# Neural-network predictions for known or invented materials

GaZn in P-6m2 by ML-r²SCAN+rVV10 → B0 77 GPa
Zn3OS2 in I-4m2 by ML-r²SCAN+rVV10 → B0 99 GPa
CaRh6Pt in C2/m by ML-r2SCAN meta-GGA → B0 198 GPa
Zn2Ga3Cu2Si2Te8Se4 in C2/m by ML-r²SCAN+rVV10 → B0 32 GPa
actinium nickel gallium oxide Ac3Ni2GaO9 in P-3m1, No. 164 by ML-r²SCAN+U → B0 177 GPa
ZnBe3Te4 in Pmn21 by ML-r2SCAN meta-GGA → B0 56 GPa
intermetallic Sc3FeAl8 in Immm, No. 71 by ML-DFT (PBEsol) → B0 98 GPa
Al3V5GeB4 in P2/m, No. 10 by ML-r2SCAN meta-GGA → B0 182 GPa
indium gallium selenide InGaSe in P-3m1, No. 164 by ML-r²SCAN+rVV10 → B0 36 GPa
intermetallic W2RhPt in Pmm2, No. 25 by ML-r2SCAN meta-GGA → B0 324 GPa
lithium molybdenum oxide LiMo3O9 in P6/mmm, No. 191 by ML-r²SCAN+rVV10 → B0 196 GPa
MnHg2Ga4Sn2 in P2/m by ML-r2SCAN meta-GGA → B0 49 GPa